Rough figures, taken from calculations and perturbed at random.

Modelling Al alloyed with Sc (T = 600 K) with approximate r²SCAN, one finds that the free energy of segregation to grain boundaries is -0.3 eV.
The free energy of segregation to grain boundaries for Au alloyed with Nb (T = 500 K), according to approximate r²SCAN, is -0.24 eV.
The approximate r²SCAN number for the free energy of segregation to grain boundaries of Bi in Pd at 700 K is about -0.3 eV.
For the Pd impurity in HCP Co at T = 800 K, the free energy of segregation to grain boundaries expected from approximate r²SCAN is about -0.10 eV.
When Rh alloyed with Se (T = 900 K) is treated with approximate r²SCAN, the free energy of segregation to grain boundaries is about -1.01 eV.
The short answer is that the approximate r²SCAN free energy of segregation to grain boundaries for Au alloyed with Be (T = 800 K) is -0.29 eV.
For Cu alloyed with Pt (T = 500 K), the free energy of segregation to grain boundaries at the approximate r²SCAN level of theory is about -0.3 eV.
Here the free energy of segregation to grain boundaries for Rh alloyed with Ag (T = 800 K) is given by approximate r²SCAN as about -0.28 eV.
